| compound | space group | method | remark | highest phonon wavenumber at q = 0 (without LO–TO splitting) [cm-1] |
|---|---|---|---|---|
| BaScGe | I4/mmm | ML-r2SCAN | without LO-TO splitting | 226 |
| BaSr8Ca7Sn8 | Amm2 | ML-r2SCAN | without LO-TO splitting | 189 |